According to ML-r²SCAN+rVV10, BaCu2Se2 (100) with a SrTiO3 (100) overlayer (remark: this method failed a lab check) has an interface separation energy of 1.21 J m-2.

At the ML-r²SCAN+rVV10 level, LuNiSb (110) with a cubic CdSe (111)A overlayer (remark: this method failed a lab check) shows an interface separation energy of 1.45 J m-2.

According to ML-r²SCAN+rVV10, InAs (110) with a BaCl2 (101) overlayer, lattice match 2 (remark: this method failed a lab check) has an interface separation energy of 0.43 J m-2.

According to ML-r²SCAN+rVV10, RuGa2 (111) with a MgBr2 (0001) overlayer, lattice match 3 (remark: this method failed a lab check) has an interface separation energy of 0.22 J m-2.

At the ML-r²SCAN+rVV10 level, PtSi (100) with an In (110) overlayer (remark: this method failed a lab check) shows an interface separation energy of 1.97 J m-2.

At the ML-r²SCAN+rVV10 level, P6/mmm CoSn(0001) on F-43m InSb(110) (remark: this method failed a lab check) shows an interface separation energy of 1.99 J m-2.

According to ML-r²SCAN+rVV10, AlSb (110) with a Cs (110) overlayer (remark: this method failed a lab check) has an interface separation energy of 0.64 J m-2.

At the ML-r²SCAN+rVV10 level, I4/mmm XeF2(101) on Fd-3m Ge(100) (remark: this method failed a lab check) shows an interface separation energy of 2.39 J m-2.